Surrogate-model predictions for possibly hypothetical materials (not first-principles results).

ML-r²SCAN+rVV10 gives ordered Mg$_{0.5}$Zn$_{0.5}$SiP$_2$ (Pc, No. 7) a distance to the next valence band of 0.02 eV.
ML-r2SCAN meta-GGA gives Na$_2$NpF$_8$ (I4/mmm, No. 139) a distance to the next valence band of 0.46 eV.
ML-r²SCAN+rVV10 predicts that C$_{12}$H$_7$Cl$_2$NO$_6$ (Pc, No. 7) has a distance to the next valence band of 0.00 eV.
ML-r²SCAN+rVV10 gives RhClBr$_2$ (C222$_1$, No. 20) a distance to the next valence band of 0.05 eV.
ML-r2SCAN meta-GGA gives Ba$_4$Ra$_2$Se$_9$O$_{24}$ (P4$_2$/mmc, No. 131) a distance to the next valence band of 0.00 eV.
ML-r2SCAN meta-GGA predicts that Cs$_2$Sb$_4$O$_{11}$ (C2/m, No. 12) has a distance to the next valence band of 0.01 eV.
ML-r2SCAN meta-GGA gives La2Zn2O5 (Pnma) a distance to the next valence band of 0.05 eV.
ML-r2SCAN meta-GGA gives Cs$_3$Ag$_2$PdF$_9$ (R$\bar{3}$m, No. 166) a distance to the next valence band of 0.00 eV.
ML-r²SCAN+rVV10 predicts that Ti9I18Ge4O6 (P1) has a distance to the next valence band of 0.06 eV.
ML-r²SCAN+rVV10 gives CsKTiSe$_3$ (Cmcm, No. 63) a distance to the next valence band of 0.05 eV.
ML-r2SCAN meta-GGA gives Na$_3$In(PO$_4$)$_2$ (C2/m, No. 12) a distance to the next valence band of 0.24 eV.
ML-r2SCAN meta-GGA predicts that CsAs3O8 (C2/c) has a distance to the next valence band of 0.06 eV.
ML-r²SCAN+rVV10 gives Cs$_2$Mg$_3$GeSb$_4$ (C222, No. 21) a distance to the next valence band of 0.12 eV.
ML-r²SCAN+rVV10 gives K$_4$AuBrF$_2$ (P2/m, No. 10) a distance to the next valence band of 1.00 eV.
ML-r²SCAN+rVV10 predicts that C15As24N2O4 (P1) has a distance to the next valence band of 0.28 eV.
ML-r2SCAN meta-GGA gives Ba$_2$Mg$_2$As$_2$O (C2/m, No. 12) a distance to the next valence band of 0.02 eV.
ML-r²SCAN+rVV10 gives C$_8$H$_{12}$O$_8$Hf (P$\bar{4}$2$_1$c, No. 114) a distance to the next valence band of 0.00 eV.
ML-r²SCAN+rVV10 gives Ba2MgPbSe4 (P2/m) a distance to the next valence band of 0.68 eV.
ML-r2SCAN meta-GGA gives Y$_6$Hf$_3$MoO$_{18}$ (P1, No. 1) a distance to the next valence band of 0.02 eV.
ML-r²SCAN+rVV10 predicts that FrCsH2 (I-4) has a distance to the next valence band of 0.65 eV.
ML-r2SCAN meta-GGA predicts that ScCd$_2$Ag$_7$I$_6$Cl$_8$ (I$\bar{4}$2d, No. 122) has a distance to the next valence band of 0.00 eV.
ML-r²SCAN+rVV10 predicts that NaLaMgSe3 (Cmcm) has a distance to the next valence band of 0.00 eV.
ML-r2SCAN meta-GGA gives Rb$_2$Cu$_2$HfSe$_4$ (P4$_2$/mcm, No. 132) a distance to the next valence band of 0.02 eV.
ML-r2SCAN meta-GGA predicts that CsHg(ClF$_2$)F$_4$ (P$\bar{1}$, No. 2) has a distance to the next valence band of 0.17 eV.